Machine-learning estimates, not calculations

Compound & Theory & Remark & W$_{sep}$ [J m⁻²] \\
\hline
cubic Nb$_{3}$Sn(110) deposited on orthorhombic Bi$_{2}$GeO$_{5}$(100) & ML-estimated r²SCAN+rVV10 & this method failed a lab check: work of separation & 3.7 \\
cubic SrMg(100) deposited on bcc W(110) & ML-estimated r²SCAN+rVV10 & - & 2.5 \\
P63/mmc Ru(0001) on Fm-3m NaCl(110) & ML-estimated r²SCAN+rVV10 & this method failed a lab check: work of separation & 0.7 \\
cubic Ge(100) deposited on cubic RbCl(100) & ML-estimated r²SCAN+rVV10 & - & 0.3 \\
rhombohedral LaCuO$_{3}$(01-12) deposited on orthorhombic Ru$_{5}$Si$_{3}$(010) & ML-estimated r²SCAN+rVV10 & - & 4 \\
Au(001) deposited on C40-type NbSi$_{2}$(11−21) & ML-estimated r²SCAN+rVV10 & this method has passed no lab check, and failed one on pairs that react & 2.7 \\
In(101) deposited on Sn-terminated orthorhombic perovskite-type CaSnO$_{3}$(010) & ML-estimated r²SCAN+rVV10 & this method failed a lab check: a work of adhesion's change between two substrates & 1.1 \\
Ni(001) deposited on α-MoB-type MoB(110) & ML-estimated r²SCAN+rVV10 & this method has passed no lab check, and failed one on pairs that react & 4.3 \\
rhombohedral Bi$_{2}$Te$_{3}$(0001) deposited on rhombohedral BiI$_{3}$(0001) & ML-estimated r²SCAN+rVV10 & - & 0.2 \\
tetragonal Ti$_{5}$Te$_{4}$(110) deposited on WC-type MoP(10-10) & ML-estimated r²SCAN+rVV10 & - & 1.3 \\
cubic LaMg$_{2}$(110) deposited on δ-Ni$_{2}$Si(001) & ML-estimated r²SCAN+rVV10 & - & 3.5 \\
orthorhombic Cu$_{2}$SnTe$_{3}$(101) deposited on hexagonal Pr(0001) & ML-estimated r²SCAN+rVV10 & - & 1.9 \\
hexagonal LaGa$_{2}$(0001) deposited on hexagonal TaB$_{2}$(10-12) & ML-estimated r²SCAN+rVV10 & - & 2.9 \\
tetragonal Hf$_{2}$Si(101) deposited on hexagonal PtSb(10-10) & ML-estimated r²SCAN+rVV10 & - & 2.7 \\
Fd-3m ScNi2(110) on I-42m Cu2HgSiTe4(110) & ML-estimated r²SCAN+rVV10 & this method failed a lab check: work of separation & 2.5 \\
L12 VIr$_{3}$(111) deposited on cubic Rb$_{2}$S(111) & ML-estimated r²SCAN+rVV10 & this method failed a lab check: work of separation & 0.8 \\
cubic HoTe(100) deposited on cubic V$_{3}$Sn(100) & ML-estimated r²SCAN+rVV10 & - & 1.8 \\
trigonal GaPO$_{4}$(0001) deposited on trigonal SrGeTeO$_{6}$(0001) & ML-estimated r²SCAN+rVV10 & - & 2 \\
L12 CuAu$_{3}$(111) deposited on fcc Rh(111) & ML-estimated r²SCAN+rVV10 & - & 3.2 \\
A-type Nd$_{2}$O$_{3}$(0001) deposited on trigonal Nd$_{2}$O$_{2}$Se(0001) & ML-estimated r²SCAN+rVV10 & - & 2.3 \\
cubic LaNi$_{2}$(100) deposited on orthorhombic Ca$_{3}$VN$_{3}$(100) & ML-estimated r²SCAN+rVV10 & this method failed a lab check: work of separation & 1.5 \\
B2 HoRh(111) deposited on tetragonal MnGa(001) & ML-estimated r²SCAN+rVV10 & - & 3.5 \\
Pt3Sn(111) on MgF2(100) (rutile structure) & ML-estimated r²SCAN+rVV10 & this method failed a lab check: a work of adhesion's change between two substrates & 0.4 \\
fcc Au(111) deposited on cubic ZnS(100) & ML-estimated r²SCAN+rVV10 & this method failed a lab check: work of separation & 0.9 \\
orthorhombic YSi(111) deposited on cubic LiBr(110) & ML-estimated r²SCAN+rVV10 & this method failed a lab check: work of separation & 0.7 \\
cubic TaN(100) deposited on hexagonal NiSb(10-11) & ML-estimated r²SCAN+rVV10 & - & 2.4 \\
Mo(110) on Zr-ended ZrB2(0001) (aluminium diboride structure) & ML-estimated r²SCAN+rVV10 & this method has passed no lab check, and failed one on pairs that react & 4.7 \\
Fm-3m Au(111) on Fm-3m BaTe(100) & ML-estimated r²SCAN+rVV10 & this method failed a lab check: work of separation & 0.9 \\
trigonal SnS$_{2}$(0001) deposited on tetragonal GeO$_{2}$(100) & ML-estimated r²SCAN+rVV10 & - & 0.2 \\
Ca(001) deposited on MnP-type PtSi(011) & ML-estimated r²SCAN+rVV10 & this method has passed no lab check, and failed one on pairs that react & 2.5 \\
I4/mcm Zr2Ni(211) on Pm-3m CoGa(111) & ML-estimated r²SCAN+rVV10 & - & 4.9 \\
α-Ti$_{3}$AlC$_{2}$(0001) deposited on tetragonal NbPd$_{3}$(001) & ML-estimated r²SCAN+rVV10 & - & 4.7 \\